A fitted model's guesses for possibly hypothetical materials:

TiV2Si3 (space group #123) by ML-r2SCAN -> ρλ 14.3 ×10⁻¹⁶ Ω m²